Surrogate-model predictions

With surrogate r2SCAN+rVV10, we obtain for Cr2AlC (0001) with a ScAl3 (111) overlayer a work of separation W_sep of 4.7 J m⁻². Calculations on a film of Au (111) on BaF2 (111) with surrogate r2SCAN+rVV10 (remark: this method failed a lab check: a work of adhesion's change between two substrates) yield a work of separation W_sep of 0.5 J m⁻².